These calculated values have been blurred a little, so none is exact

compound; case; theory; remark; E_CBM - E(−4/−3) [eV]
sapphire (aluminum(III) oxide); C–H defect pair (C_Al–Hᵢ); approximate HSE06 hybrid DFT; "C_Al–H_i(-4) can rearrange into a lower defect; some electrons of C_Al–H_i(-4) may be the host's own; C_Al–H_i(-4) may not be converged; the host may rearrange around C_Al–H_i(-3)"; 1.04